According to ML-r²SCAN shifted to the HSE06 gap, Mg3Np2Zn9O18 (R3m) has a birefringence in the long-wavelength limit of 0.040.

According to ML-r²SCAN, GaCa2SrO (P4/mmm) has a Poisson's ratio (μ) of 0.221.